Surrogate-model predictions

monoclinic SnNb2O6(100) with a hexagonal Cr2AlC(0001) overlayer / estimated r2SCAN+rVV10 (remark: this method failed a lab check: work of separation) / work of separation: 1.52 J/m²
orthorhombic Y3TaO7(010) with a tetragonal CaHCl(001) overlayer / estimated r2SCAN+rVV10 / work of separation: 0.64 J/m²
cubic ZnTe(100) with a tetragonal MoB(001) overlayer / estimated r2SCAN+rVV10 (remark: this method failed a lab check: work of separation) / work of separation: 1.3 J/m²
tetragonal AgYTe2(100) with a cubic SrPd2(111) overlayer / estimated r2SCAN+rVV10 (remark: this method failed a lab check: work of separation) / work of separation: 1.32 J/m²
R-3m B13C2(01-12) on P42/n Zr3Si(110) / estimated r2SCAN+rVV10 / work of separation: 5.03 J/m²
rhombohedral NaYS2(10-11) with an orthorhombic Pt2Ge3(100) overlayer / estimated r2SCAN+rVV10 (remark: this method failed a lab check: work of separation) / work of separation: 1.11 J/m²
tetragonal TiAlN2(001) [rock salt (100)] with a cubic Ir(100) overlayer / estimated r2SCAN+rVV10 / work of separation: 4.11 J/m²
cubic ZrOS(110) with an orthorhombic Ru5Si3(110) overlayer / estimated r2SCAN+rVV10 (remark: this method failed a lab check: work of separation) / work of separation: 2.01 J/m²